| formula | symmetry | functional | result |
|---|---|---|---|
| Zr10Ge6C | P-31m | ML-r2SCAN | plasma frequency 2.54 eV |
| Ba3Sc2Zn3 | Immm | ML-r2SCAN | plasma frequency 2.58 eV |
| scandium vanadium boride (ScV2B4) | Immm, No. 71 | ML-r2SCAN | plasma frequency 3.69 eV |
| yttrium scandium silver carbide (YSc2AgC) | P4/mmm, No. 123 | ML-r2SCAN | plasma frequency 2.70 eV |
| yttrium rhodium carbide (Y3RhC4) | C2/m, No. 12 | ML-r2SCAN | plasma energy in r2SCAN 2.06 eV |
| Ge2Co3IrP4 | P-4m2, No. 115 | ML-r2SCAN | plasma frequency 3.69 eV |
| Ba4SiGe3Pb2 | P21/m, No. 11 | ML-r2SCAN | plasma frequency 1.88 eV |
| Ca4HfCuPtRhAu4 | P4mm, No. 99 | ML-r2SCAN | plasma frequency 4.16 eV |